Surrogate-model predictions

diamond, As on C's site next to interstitial O | ML-predicted HSE06 | pair binding energy for a Fermi level at mid-gap -0.16 eV
α-quartz GeO2, Hf_Ge substitution next to sulfur on the oxygen site | surrogate HSE06 | binding energy (positive if they attract) (between neutral defects) -0.24 eV
baddeleyite-type HfO2, Y on Hf's site next to interstitial Cr | surrogate HSE06 | fixed-charge binding energy for Y_Hf(-1) + Cr_i(+2) → Y_Hf–Cr_i(+1) 0.71 eV
α-SnO (space group P4/nmm), Hf_Sn-Sb_Sn pair | ML-HSE06 | binding energy of the neutral pair 0.06 eV
2H-WS2 (space group P63/mmc), In_W-N_i complex | ML-HSE06 | association energy for In_W(-2) + N_i(0) → In_W–N_i(-2) 0.25 eV
silicon, Be_Si-Pd_Si complex | ML-estimated HSE06 | binding energy (positive if they attract) (Fermi level at the valence band's top) 1.95 eV
m-ZrO2, In_Zr-Mg_Zr pair | ML-estimated HSE06 | binding energy of the neutral pair 0.89 eV
CuAu-I ordered InGaAs2, aluminum at an indium site next to interstitial chlorine, an ordered alloy | ML-predicted HSE06 | binding energy (positive if they attract) (between neutral defects) 0.3 eV
w-AlN, Li_i defect adjacent to the Re-on-Al substitution | ML-HSE06 | binding energy with pair and constituents neutral 2.21 eV
crystalline InGaZnO4, with Ga and Zn ordered in rows, Mn on the Zn site next to a F interstitial | surrogate HSE06 | pair binding energy (Mn_Zn(0) + F_i(-1) → Mn_Zn–F_i(-1)) 0.17 eV
zinc-blende BAs, Sn on B's site next to a vacancy of B | ML-HSE06 | binding energy (attraction positive) for Sn_B(+1) + v_B(-3) → Sn_B–v_B(-2) 1.82 eV
α-quartz SiO2, single Sc atom replacing Si adjacent to one Sc atom in place of a host Si atom | estimated HSE06 | pair binding energy (Sc_Si(0) + Sc_Si(0) → Sc_Si–Sc_Si(0)) 0.97 eV
SiGe, ordered as zinc blende (the real alloy is random), Ag at a site normally held by Ge with one Bi atom in place of a host Si atom as its nearest neighbour | surrogate HSE06 | binding energy (Fermi level at mid-gap) 0.85 eV
cubic Y2O3 (space group Ia-3), P on the O site next to a Zn_Y substitution | ML-predicted HSE06 | charge-neutral pair binding energy 3.32 eV
beta-Si3N4 (space group P63/m), Mg on Si's site next to N on Si's site | ML-predicted HSE06 | neutral complex dissociation energy 2.86 eV
wurtzite GaN (space group P63mc), nearest-neighbor pair of lithium substituting for gallium and substitutional iodine on the nitrogen sublattice | ML-predicted HSE06 | energy gain upon I_N(+2) + Li_Ga(-2) → I_N–Li_Ga(0) 3.17 eV
monoclinic Ga2O3, Sc-on-Ga substitution in the first coordination shell of substitutional Si on the Ga site | ML-estimated HSE06 | neutral-state association energy 0.07 eV
θ-Al2O3 (space group C2/m), Cl on the O sublattice next to a single F atom replacing O | estimated HSE06 | binding energy of the pair in charge state +2 -0.28 eV
orthorhombic Si2N2O, H_i defect with the Ag_Si substitutional defect as its nearest neighbour | surrogate HSE06 | binding energy (positive if they attract) (Ag_Si(-3) + H_i(+1) → Ag_Si–H_i(-2)) 3.64 eV
A-La2O3, single O interstitial in the first coordination shell of the La interstitial | ML-estimated HSE06 | binding energy (positive if they attract) (Fermi level at the conduction band's bottom) 0.34 eV
zinc-blende ZnS, I on S's site next to Sn on Zn's site | ML-estimated HSE06 | binding energy at E_F = the valence band's top -1.04 eV
anatase TiO2, manganese at a titanium site beside iodine replacing an oxygen atom | estimated HSE06 | energy released by the reaction I_O(+3) + Mn_Ti(+3) → I_O–Mn_Ti(+6) -0.34 eV
zinc-blende InP, nearest-neighbor pair of interstitial P and Ga replacing an In atom | estimated HSE06 | binding energy for Ga_In(0) + P_i(-1) → Ga_In–P_i(-1) 0.43 eV
fluorite CaF2, substitutional C on the F site in the first coordination shell of the W_Ca substitutional defect | ML-predicted HSE06 | binding energy (positive if they attract) (C_F(+2) + W_Ca(+2) → C_F–W_Ca(+4)) -0.06 eV
cuprite (Cu2O), Cl_O-Fe_Cu complex | estimated HSE06 | binding energy for all-neutral constituents 1.06 eV
bulk 2H-MoS2, substitutional Sc on the Mo sublattice next to a missing Mo atom | surrogate HSE06 | reaction energy gain for Sc_Mo(-2) + v_Mo(-1) → Sc_Mo–v_Mo(-3) 0.42 eV
3C-SiC, S_C-Cu_i pair | estimated HSE06 | energy gain upon S_C(+2) + Cu_i(+1) → S_C–Cu_i(+3) -0.9 eV
rhombohedral LaAlO3, interstitial F atom adjacent to Mg substituting for Al | surrogate HSE06 | association energy for Mg_Al(0) + F_i(+1) → Mg_Al–F_i(+1) 1 eV
rutile SnO2 (space group P42/mnm), Lu-on-Sn substitution adjacent to one Sb atom in place of a host Sn atom | ML-estimated HSE06 | energy released by the reaction Lu_Sn(-1) + Sb_Sn(+1) → Lu_Sn–Sb_Sn(0) 0.55 eV
bulk hexagonal BN, complex of a C_N substitution and a Cr_i interstitial | ML-predicted HSE06 | association energy for C_N(-1) + Cr_i(0) → C_N–Cr_i(-1) 0.9 eV
hafnon, HfSiO4, Sn_Si substitution beside a La_Hf substitution | surrogate HSE06 | binding energy when E_F lies at mid-gap -0.04 eV
wurtzite ZnO, complex of P on the O sublattice and the Ga-on-Zn substitution at nearest-neighbour separation | ML-predicted HSE06 | binding energy (positive if they attract) (Ga_Zn(+1) + P_O(0) → Ga_Zn–P_O(+1)) 0.19 eV